| formula | symmetry | system | method | remark | result |
|---|---|---|---|---|---|
| Bi1 O6 Sc1 Te1 | P-31c | - | ML-r²SCAN+rVV10 | - | formation enthalpy -2.02 eV/atom |
| Fe1 Mn3 Ni2 O24 V6 | P1 | - | ML-r²SCAN+U | - | predicted band gap 0.57 eV |
| a-As23Ge34Si31Te12 | - | - | ML-r²SCAN+D3 | a learned potential made the glass | predicted gap without tail states 1.31 eV |
| Cd1 H5 K2 Rb1 | I4/mcm | - | ML-r²SCAN | - | predicted band gap 3.53 eV |
| La2Zn | C2/m | - | ML-r²SCAN | - | unscreened plasma frequency ωp from the r²SCAN functional 2.78 eV |
| CsTl2ZnCl5 | I4/mcm | - | ML-r²SCAN+rVV10 | - | CBM effective mass 0.64 m_e |
| Cu2CdGeSe4(001) [I-42m]/KCuO2(010) [Cmcm] interface | - | - | ML-r²SCAN+rVV10 with HSE06 band edges | - | valence band offset of Cu2CdGeSe4 with respect to KCuO2 1.19 eV |
| GeN2 | Pa-3 | (110) surface, from the bulk band edges | ML-r²SCAN | - | valence band maximum below the vacuum level 5.95 eV |